Within ML-r2SCAN+rVV10, CsBi$_2$CuSe$_4$ in Cmc2$_1$, #36 is found to have a m$_e$* of 0.28 m₀.
Rb$_9$Ca$_3$Mn$_8$IF$_{30}$ in Pc, #7 was studied in ML-r2SCAN+U, where its m$_e$* equals 0.5 m₀.
FrTlGa$_2$Cl$_8$ in R$\bar{3}$, #148 was studied in ML-r2SCAN+rVV10, where its m$_e$* equals 0.7 m₀.
Li$_2$BiSiO$_3$N in Ama2, #40 was studied in ML-r²SCAN, where its m$_e$* equals 0.6 m₀.
Within ML-r2SCAN+rVV10, Zn$_2$SF$_2$ in Fddd, #70 is found to have a m$_e$* of 0.3 m₀.
Ba$_2$Sr$_5$B$_4$Se$_{13}$ in C2/c, #15 was studied in ML-r²SCAN, where its m$_e$* equals 2.2 m₀.
Within ML-r2SCAN+rVV10, Hf$_3$Ge$_3$C$_2$S$_{13}$ in Pnma, #62 is found to have a m$_e$* of 1.2 m₀.
Within ML-r²SCAN, CsZnAlF$_6$ in Cm, #8 is found to have a m$_e$* of 0.5 m₀.